Machine-learning estimates, not calculations

[ML-r2SCAN+rVV10] hexagonal Ru (10-10)/cubic PtP2 (110) (remark: this method failed a lab check: work of separation): work of separation = 3.73 J/m2
[ML-r2SCAN+rVV10] hexagonal NbN (10-10)/cubic Ca (111): work of separation = 2.4 J/m2
[ML-r2SCAN+rVV10] trigonal Pr2O2S (0001)/orthorhombic ZnGeN2 (100): work of separation = 1.37 J/m2
[ML-r2SCAN+rVV10] TiN(001) on ZrO2(001) (tetragonal zirconia structure) (remark: this method failed a lab check: a work of adhesion's change between two substrates): work of separation = 1.02 J/m2